Machine-learning estimates, not calculations

Task: estimate the ML-HSE06 result for interstitial Cl next to interstitial Li in wurtzite GaN (space group P63mc) (remark: shallow levels aren't counted).
Answer: transition level above valence band (+2/+1) 1.92 eV

Task: estimate the ML-estimated HSE06 result for Co_i-C_O in beta-Ga2O3 (space group C2/m, No. 12) (remark: shallow levels aren't counted).
Answer: transition level above valence band (+2/+1) 2.48 eV

Q: What does ML-estimated HSE06 give for interstitial F next to interstitial Ni in C (space group Fd-3m) (remark: shallow levels aren't counted)?
A: The transition level above valence band (0/-1) is 3.34 eV.

Q: What does ML-predicted HSE06 give for Se_Si-S_C in 4H-SiC (remark: shallow levels aren't counted)?
A: The transition level above valence band (+4/+2) is 0.37 eV.

Q: What does estimated HSE06 give for N on O's site next to a vacancy of O in monoclinic HfO2 (space group P21/c) (remark: shallow levels aren't counted)?
A: The transition level above valence band (+6/+4) is 0.9 eV.

Q: What does surrogate HSE06 give for Co_i-O_Zr in monoclinic ZrO2 (space group P21/c, No. 14) (remark: shallow levels aren't counted)?
A: The transition level above valence band (-1/-2) is 3.85 eV.

Task: estimate the surrogate HSE06 result for Te_O-Mo_Al in alpha-Al2O3 (space group R-3c, No. 167) (remark: shallow levels aren't counted).
Answer: transition level above valence band (-1/-2) 7.4 eV

Q: What does ML-predicted HSE06 give for As on Si's site next to interstitial K in diamond cubic Si (space group Fd-3m) (remark: shallow levels aren't counted)?
A: The transition level above valence band (+2/0) is 0.92 eV.

Q: What does ML-estimated HSE06 give for K_i-Hf_Zr in HfZrO4 (space group Pc, No. 7) (alloy in an ordered configuration) (remark: shallow levels aren't counted)?
A: The transition level above valence band (+1/0) is 5.09 eV.